Surrogate-model predictions

crystal  symmetry  case  method  remark  result
GeO2  P42/mnm  Pd_int in charge state 0, rutile  ML-estimated HSE06  -  migration barrier 0.39 eV
monoclinic HfO2  -  complex of Lu substituting for Hf and a N_O substitution  estimated HSE06  shallow levels aren't counted  transition level for +4/+3 relative to the VBM 0.73 eV